At the ML-r2SCAN level, Ca-doped hcp-Co at 800 K shows a free energy of grain boundary segregation of -1.34 eV.

At the ML-r2SCAN level, the Cu host with N solute at T = 800 K shows a free energy of grain boundary segregation of -0.57 eV.